Surrogate-model predictions

When a complex of a single Co interstitial and Ti on the Al sublattice at nearest-neighbour separation in alpha-Al2O3 is calculated with surrogate HSE06 (remark: shallow levels aren't counted), the -1/-2 level, VBM-referenced is 7.65 eV.
When As on O's site next to Lu on Ga's site in β-Ga2O3 is calculated with estimated HSE06 (remark: shallow levels aren't counted), the energy of the +1/0 transition above the valence band top is 2.49 eV.
When a single Si atom replacing B with an interstitial Cr atom as its nearest neighbour in zinc-blende BN is calculated with surrogate HSE06 (remark: shallow levels aren't counted), the (+1/0) level measured from the valence band maximum is 4.2 eV.
When the nearest-neighbour pair of Mg at a site normally held by Hf and interstitial Fe in ferroelectric orthorhombic HfO2 is calculated with ML-estimated HSE06 (remark: shallow levels aren't counted), the position of the 0/-1 level above the VBM is 3.2 eV.
We ran ML-estimated HSE06 on S on C's site next to interstitial K in diamond (C) (remark: shallow levels aren't counted) and found that its transition level above valence band (0/-1) is 4.86 eV.
When a complex of substitutional hafnium on the gallium sublattice and a cobalt atom at an interstitial site in wurtzite GaN is calculated with surrogate HSE06 (remark: shallow levels aren't counted), the transition level above valence band (+1/0) is 3.1 eV.
We ran ML-estimated HSE06 on interstitial vanadium complexed with interstitial Mn in elemental silicon (remark: shallow levels aren't counted) and found that its (+/0) defect level above the top of the valence band is 0.79 eV.
We ran estimated HSE06 on C on B's site next to Cl on As's site in cubic BAs (F-43m) (remark: shallow levels aren't counted) and found that its transition level above valence band (+1/0) is 1.12 eV.